formula & space group & system & functional & remark & ionisation energy [eV] \\
\hline
BaLi$_2$S$_2$ & P$\bar{3}$m1 & (10$\bar{1}$2) slab, from the bulk band edges & ML-r²SCAN & - & 4.73 \\
SrSiO$_3$ & P1 & (1 $\bar{1}$ 0) slab, from the bulk band edges & ML-HSE06 & - & 7.20 \\
C$_{15}$H$_{10}$ClNOS$_2$ & P$\bar{1}$ & (0 0 1) slab, from the bulk band edges & ML-r2SCAN+rVV10 & - & 5.25 \\
spinel Mg$_2$GeO$_4$ & - & (1 0 0) slab, from the bulk band edges & ML-HSE06 & - & 10.12 \\
In7BP8 & F-43m & (100) surface, from the bulk band edges & ML-r2SCAN+rVV10 & - & 4.92 \\
RbTe$_3$O$_7$ & P2$_1$/m & (1 0 0) slab, from the bulk band edges & ML-r²SCAN & - & 5.11 \\
RhSbO$_4$ & Imma & (0 0 1) slab, from the bulk band edges & ML-HSE06 & - & 7.15 \\
Ba$_6$RhAs$_2$I$_3$ & C2/m & (0 0 1) slab, from the bulk band edges & ML-r2SCAN+rVV10 & - & 3.86 \\
Ni$_2$Te$_3$O$_{11}$ & Pm & (0 1 1) slab, from the bulk band edges & ML-HSE06 & - & 8.71 \\
MoN$_2$ & P6$_3$/mmc & (0001) slab, from the bulk band edges & ML-HSE06 & - & 7.17 \\
Ho$_2$Se$_3$ & Fddd & (1 0 0) slab, from the bulk band edges & ML-HSE06 & 4f levels left out & 5.76 \\
Zn3AlAs3 & P-4m2 & (104) surface, from the bulk band edges & ML-r2SCAN+rVV10 & - & 4.88 \\
BiSbSe$_3$ & Pnma & (0 0 1) slab, from the bulk band edges & ML-r2SCAN+rVV10 & - & 5.58 \\
SiO(NO$_3$)$_2$ & P2$_1$ & (1 0 0) slab, from the bulk band edges & ML-r2SCAN+rVV10 & - & 8.86 \\
Ra$_6$Sr$_2$CdPt$_3$O$_{12}$ & Immm & (1 3 0) slab, from the bulk band edges & ML-r²SCAN & - & 2.77 \\
Sr$_5$Ti$_2$N$_6$ & P$\bar{1}$ & (1 0 0) slab, from the bulk band edges & ML-HSE06 & - & 2.46 \\